Machine-learning estimates, not calculations

With ML-predicted r2SCAN+rVV10, we obtain for tetragonal Ti$_{5}$Si$_{4}$(100) on rhombohedral Bi(0001) a work of separation W$_{sep}$ of 1.42 J/m2.
With ML-predicted r2SCAN+rVV10, we obtain for tetragonal FePt(101) on orthorhombic NiGe(001) a work of separation W$_{sep}$ of 2.67 J/m2.
Calculations on cubic TiN(100) on tetragonal Hf$_{2}$Ge(101) with ML-predicted r2SCAN+rVV10 yield a work of separation W$_{sep}$ of 1.77 J/m2.
With ML-predicted r2SCAN+rVV10, we obtain for orthorhombic InS(100) on tetragonal CaHI(001) a work of separation W$_{sep}$ of 0.16 J/m2.
With ML-predicted r2SCAN+rVV10, we obtain for orthorhombic Ni$_{2}$Si(101) on cubic Mo(111) a work of separation W$_{sep}$ of 4.55 J/m2.
Calculations on hexagonal TaB$_{2}$(0001) on orthorhombic LaGaO$_{3}$(100) with ML-predicted r2SCAN+rVV10 (remark: this method failed a lab check: work of separation) yield a work of separation W$_{sep}$ of 2.92 J/m2.
Calculations on hexagonal CuS(0001) on tetragonal CuGaS$_{2}$(101) with ML-predicted r2SCAN+rVV10 (remark: this method failed a lab check: work of separation) yield a work of separation W$_{sep}$ of 0.99 J/m2.
Calculations on Fm-3m CaSe(100) on F-43m VFeSb(110) with ML-predicted r2SCAN+rVV10 yield a work of separation W$_{sep}$ of 0.86 J/m2.
Calculations on hexagonal HfB$_{2}$(10$\bar{1}$1) on hexagonal Ru(10$\bar{1}$1) with ML-predicted r2SCAN+rVV10 yield a work of separation W$_{sep}$ of 4.89 J/m2.
Calculations on orthorhombic YSi(010) on orthorhombic Y$_{3}$Ge$_{5}$(001) with ML-predicted r2SCAN+rVV10 yield a work of separation W$_{sep}$ of 2.05 J/m2.
With ML-predicted r2SCAN+rVV10, we obtain for hexagonal YSi$_{2}$(10$\bar{1}$0) on cubic Ir(111) a work of separation W$_{sep}$ of 4.22 J/m2.
With ML-predicted r2SCAN+rVV10, we obtain for F-43m ZnS(100) on I41/a CaMoO4(001) a work of separation W$_{sep}$ of 0.81 J/m2.